ML estimates for known or invented materials.

With ML-r²SCAN+U, we obtain for BaRh$_{2}$O$_{4}$ (I4$_{1}$/amd) an estimated band gap of 1.44 eV.
With ML-r²SCAN+rVV10 with HSE06 band edges, we obtain for the ML HfSe$_{2}$/VS$_{2}$ interface (remark: this method failed a lab check) an E$_{c}$ − E$_{F}$ at the interface of 0.77 eV.
Calculations on a TiTa$_{3}$Ir$_{4}$(001) slab (P4/mmm) with ML-r2SCAN meta-GGA yield a surface energy of 2.90 J/m².
Calculations on the Ca(001)/zinc blende-structured SiC(110) interface with ML-r²SCAN+rVV10 with HSE06 band edges yield an E$_{c}$ − E$_{F}$ at the interface of 0.61 eV.
Calculations on LaMgAu2Zn (I-4m2) with ML-r2SCAN meta-GGA yield an ω$_{p}$ of 5.23 eV.
With ML-r²SCAN+rVV10, we obtain for Sn8BiSb7Se16Cl8 (P1) an estimated band gap of 1.22 eV.
Calculations on non-crystalline Se-Te-Ge (45 at.% Te and 4 at.% Ge, balance Se) with ML-r²SCAN+rVV10 (remark: a learned potential made the glass) yield a mass density of 5.05 g/cm3.
Calculations on non-crystalline indium tin silicon zinc oxide (In$_{0.52}$Sn$_{0.2}$Si$_{0.19}$Zn$_{0.09}$O$_{1.65}$) with ML-r2SCAN meta-GGA (remark: a learned potential made the glass) yield a static dielectric constant ε$_{0}$ of 13.2.